CaCu6As2 (P4/mmm); ML-r²SCAN, quasi-harmonic to first order; mean linear thermal expansion coefficient at room temperature from r2SCAN: 19.2 ppm/°C
Rh (Fm-3m, #225), Si in dilute solid solution; ML-r2SCAN; heat of solution ΔH$_{sol}$ from the pure element: -1.57 eV
cubic Y$_{2}$C$_{3}$(110) on tetragonal CdZnTe$_{2}$(001) [zincblende (100)]; ML-r²SCAN+rVV10 with HSE06 band edges (remark: this method failed a lab check); electron Schottky barrier: 0.41 eV
BiScO3/Sr0.5Pb0.5Sn0.75Ge0.25O3 on NdGaO3(001); an ML model of a dielectric-dependent hybrid + SOC (remark: this method failed a lab check); conduction band step from the first layer to the second layer: -0.97 eV
interface of Al$_{0.625}$Ga$_{0.375}$N with In$_{0.125}$Al$_{0.4375}$Ga$_{0.4375}$N, coherently strained to (0001)-oriented AlN; ML-HSE06 + SOC (remark: this method failed a lab check); conduction band step from the first layer to the second layer: -0.74 eV
C15H13ClO5 (P-1); ML-HSE06; predicted VBM–CBM gap: 3.45 eV
Sr$_{3}$Ga$_{2}$O$_{6}$ (P4$_{2}$/mmc, #131); ML-r²SCAN and HSE06; static dielectric constant ε$_{0}$: 15.3
amorphous B61Si39 oxynitride with 21% N; ML-r²SCAN+rVV10 (remark: a learned potential made the glass); energy of formation: -2.28 eV/atom
amorphous magnesium silicon oxynitride (Mg$_{0.69}$Si$_{0.31}$O$_{1.019}$N$_{0.194}$); ML-HSE06 (remark: a learned potential made the glass); predicted electronic gap counting tail states: 4.06 eV
RbCeTiS4 (P1); ML-r²SCAN and r²SCAN+rVV10; optical dielectric constant: 5.08
hexagonal Nd(0001) on hexagonal GaTe(0001); ML-r²SCAN+rVV10 with HSE06 band edges (remark: this method failed a lab check; 4f levels left out); electron Schottky barrier: 0.68 eV
MoSeS (P-3m1, #164), Re$_{\mathrm{Mo}}$, at the allowed chemical potentials that minimize its formation energy; ML-r²SCAN+rVV10 with HSE06 band edges (remark: further charges may be stable); formation energy with the Fermi level at midgap: 0.66 eV
SrPbBr$_{4}$ (C2/m, #12); ML-r²SCAN+rVV10; conduction-band effective mass: 0.57 m_0
a-Te$_{0.54}$Sb$_{0.24}$Ge$_{0.14}$Al$_{0.08}$; ML-r²SCAN with HSE06's shift (remark: a learned potential made the glass; this method failed a lab check); predicted optical band gap E$_{g}$ from the Tauc plot: 0.67 eV
HfMg$_{6}$Zn$_{6}$Ge$_{5}$O$_{24}$ (P-1, #2); ML-r²SCANh (remark: without LO-TO splitting); maximum zone-center phonon frequency (no LO-TO splitting): 811 cm⁻¹
interface of InAs$_{0.9375}$P$_{0.0625}$ with In$_{0.875}$Al$_{0.125}$As$_{0.375}$P$_{0.625}$, coherently strained to (001)-oriented InP; ML-HSE06 + SOC (remark: this method failed a lab check); conduction band step from the first layer to the second layer: 0.43 eV